Estimates, from a fitted model

# ML-estimated a lattice parameter [Å]; ML-estimated volume per atom [Å³]; ML-estimated incompressibility [GPa]; ML-estimated Debye temperature [K]
NaSbClF3 (I-42m), 6.7, 18.44, 21, 219
CdSb2O4 (I41/amd), 9.2, 16.44, 46, 224
Pb2MnSe4 (Fd-3m), 8.9, 26.2, 42, 157
hexagonal YbSnS (P-6m2), 4.09, 24.5, 58, 229
rhombohedral Ga<sub>0.8</sub>Al<sub>1.2</sub>O<sub>3</sub> (R-3c), 4.87, 8.93, 230, 808
Suzuki-phase Na<sub>6</sub>MgBr<sub>8</sub>, 9.4, 27.3, 20, 204
Nb0.49Pt0.51 (Fm-3m), 3.18, 15.99, 250, 344
rhombohedral Zn<sub>2</sub>Pr<sub>3</sub>Nb<sub>3</sub>O<sub>14</sub> (R-3m), 5.76, 12.88, 140, 413
Cr2(GeN2)3 (R-3c), 6.5, 10.54, 190, 625
rhombohedral PrCuO<sub>3</sub> (R-3c), 5.21, 11.35, 170, 425
trigonal BaSiAg<sub>2</sub>S<sub>4</sub> (P3<sub>1</sub>21), 6.7, 22.9, 50, 223
tetragonal LiCaPS<sub>4</sub> (I4<sub>1</sub>/acd), 9.0, 21.6, 36, 324
Mn2PdIr (P4/mmm), 3.13, 14.32, 170, 353
tetragonal KAg<sub>4</sub>Se<sub>3</sub> (P4/mmm), 5.00, 23.7, 38, 157
Gd2.96Pb0.04Fe5O12 (Ia-3d), 13.0, 12.10, 160, 496
rhombohedral LiNi<sub>0.45</sub>Al<sub>0.049</sub>Yb<sub>0.001</sub>Co<sub>0.5</sub>O<sub>2</sub> (R-3m), 2.84, 8.69, 130, 544
tetragonal LaO<sub>0.55</sub>F<sub>0.45</sub>BiSSe (P4/nmm), 4.02, 23.2, 65, 220
tetragonal BaCoPO (P4/nmm), 4.01, 18.33, 80, 338
cubic Ba<sub>3.6</sub>Ho<sub>0.4</sub>Sb<sub>3</sub> (I-43d), 11.5, 39.3, 33, 173
Co29Ge4Lu3P10 (P4/nmm), 8.6, 12.05, 190, 405
cubic NbCu<sub>2</sub>Pb (Fm-3m), 6.3, 15.96, 120, 181
MnLaCu (Fm-3m), 7.3, 21.4, 52, 186
cubic BSi<sub>0.08</sub>P<sub>0.92</sub> (F-43m), 5.73, 11.92, 170, 930
CoErPO (P4/nmm), 3.79, 14.19, 130, 366
Sb0.9As0.1 (R-3m), 4.49, 29.3, 42, 207
rhombohedral Ga<sub>3</sub>Sb<sub>5</sub>I<sub>12</sub> (R-3c), 9.7, 39.2, 15, 126
hexagonal MgSiSr (P-62m), 5.34, 25.4, 47, 372
NaSr2OsO6 (Fm-3m), 7.4, 13.19, 100, 350
tetragonal BiCoAsO (P4/nmm), 3.98, 17.86, 79, 215
tetragonal Sr<sub>5</sub>Ga<sub>4</sub>Bi<sub>5</sub> (P4nc), 8.7, 31.6, 39, 170
rhombohedral NaBe<sub>4</sub>As<sub>3</sub> (R-3m), 3.72, 16.14, 55, 386
rhombohedral MgNbF<sub>6</sub> (R-3), 5.45, 14.09, 17, 345